Values estimated by a neural network (not calculations)

AgSrGaTe3 (C222_1, no. 20) | ML-r²SCAN | formation energy: -0.85 eV per atom
RhTe5 (Cmmm, no. 65) | ML-r²SCAN+rVV10 | estimated band gap: 0.00 eV
InxGa1−xAs (x = 0.5)/Al0.1875Ga0.8125As0.75Sb0.25, (001) orientation, at the in-plane lattice constant of GaAs | ML-HSE06 + SOC (remark: this method failed a lab check) | electron barrier from the first layer into the second: 0.55 eV
melt-quenched amorphous 78SiO2–22SrO (mol%) | an ML model of a learned potential | density: 2.74 g/cm³